At the ML-DFT (r2SCAN) level, AsLaPt3 (space group P4/m) shows a reflectance (450 nm) of 47.1 %.

At the ML-DFT (r2SCAN) level, AcPd2Pb (space group Pmma) shows a reflectance (450 nm) of 46.7 %.

According to ML-DFT (r2SCAN), Au5Sn6 (space group C2/m) has a reflectance (450 nm) of 74.6 %.

At the ML-DFT (r2SCAN) level, AuBa2PtY (space group P21/m) shows a reflectance (450 nm) of 32.4 %.

At the ML-DFT (r2SCAN) level, Fe3RhTi (space group Pmmn) shows a reflectance (450 nm) of 54.4 %.

According to ML-DFT (r2SCAN), IrMg2Pd (space group P4/mmm) has a reflectance (450 nm) of 56.0 %.

At the ML-DFT (r2SCAN) level, AuSr3Zn2 (space group P4/mmm) shows a reflectance (450 nm) of 49.5 %.

At the ML-r²SCAN+rVV10 level, Ra2SeSi (space group Cmcm) shows a reflectance (450 nm) of 28.0 %.